compound & space group & method & CBM effective mass [m_e] \\
\hline
Ti2YKO6 & No. 15 & ML-r2SCAN meta-GGA & 6.4 \\
PaAgTl2S4 & No. 10 & ML-r2SCAN+rVV10 & 3.2 \\
BeCdTl2Cl6 & No. 148 & ML-r2SCAN+U+rVV10 & 0.63 \\
ZnCuSb4H4O14 & Ima2 & ML-r2SCAN meta-GGA & 1.00 \\